Machine-learning estimates, not calculations

Within surrogate HSE06, a Ta atom occupying a La lattice site paired with a Zr atom occupying a La lattice site (TaLa–ZrLa) in A-lanthanum(III) oxide is found to have a binding energy (positive if they attract) (Ta_La(0) + Zr_La(-1) → Ta_La–Zr_La(-1)) of 0.46 eV.
Within ML-estimated HSE06, the Be interstitial paired with the Fe interstitial (Be_i–Fe_i) in monoclinic hafnium dioxide [P21/c, #14] (remark: shallow levels aren't counted) is found to have a transition level above valence band (+3/+2) of 2.91 eV.
Within ML-HSE06, In on Be's site next to Si on Be's site in wurtzite BeO [P63mc] is found to have a binding energy (positive if they attract) (between neutral defects) of 1.07 eV.
Within ML-predicted HSE06, interstitial H next to interstitial Mn in InGaZnO4 [P2/m] (an ordered alloy) is found to have a binding energy (positive if they attract) (Fermi level at the conduction band's bottom) of 0.33 eV.
Re_i diffusion in gallium(III) nitride (charge state 0) was studied in surrogate HSE06, where its migration barrier equals 1.34 eV.
Cl on S's site next to a vacancy of W in 2H-WS2 [P63/mmc] was studied in ML-HSE06 (remark: shallow levels aren't counted), where its transition level above valence band (-1/-2) equals 0.95 eV.
Within ML-HSE06, a Be atom occupying a B lattice site paired with a Lu atom occupying a B lattice site (BeB–LuB) in c-boron nitride is found to have a binding energy (positive if they attract) (Be_B(-1) + Lu_B(0) → Be_B–Lu_B(-1)) of -0.09 eV.
An Ag atom occupying a Ge lattice site paired with a Sc atom occupying a Ge lattice site (AgGe–ScGe) in zincblende GeSi (ordered alloy) was studied in surrogate HSE06 (remark: shallow levels aren't counted), where its transition level above valence band (-1/-2) equals 0.7 eV.
Within ML-r2SCAN, Se_i diffusion in orthorhombic yttrium trifluoride (charge state +2) is found to have a migration barrier of 1.29 eV.
The Cu interstitial paired with the H interstitial (Cu_i–H_i) in α-quartz germanium oxide was studied in estimated HSE06, where its binding energy (positive if they attract) (Fermi level at the conduction band's bottom) equals 0.72 eV.
Li on Al's site next to interstitial O in α-Al2O3 [R-3c] was studied in ML-HSE06 (remark: shallow levels aren't counted), where its transition level above valence band (+2/+1) equals 0.44 eV.
The Be interstitial paired with the H interstitial (Be_i–H_i) in alpha-quartz silicon dioxide [P3221, #154] was studied in ML-estimated HSE06, where its binding energy (positive if they attract) (Fermi level at mid-gap) equals 1.75 eV.
A Be atom occupying a Ga lattice site paired with a P atom occupying a Ga lattice site (BeGa–PGa) in monoclinic gallia was studied in estimated HSE06 (remark: shallow levels aren't counted), where its transition level above valence band (+1/-1) equals 4.06 eV.
A Na atom occupying a Cd lattice site paired with an Y atom occupying a Cd lattice site (NaCd–YCd) in cadmium telluride was studied in estimated HSE06, where its binding energy (positive if they attract) (Na_Cd(-1) + Y_Cd(+1) → Na_Cd–Y_Cd(0)) equals 0.3 eV.
Sb_i diffusion in fluorite-type calcium fluoride (charge state +1) was studied in estimated HSE06, where its migration barrier equals 1.17 eV.
Within estimated HSE06, the Be interstitial paired with the H interstitial (Be_i–H_i) in C-type yttrium(III) oxide is found to have a binding energy (positive if they attract) (Be_i(+2) + H_i(-1) → Be_i–H_i(+1)) of 1.18 eV.